Neural-network predictions for real and hypothetical materials.

Formula  Space group  Method  Absorptive part of the interband relative permittivity at 0.5 eV
YSc2Ta2C  C2/m, No. 12  ML-r²SCAN  58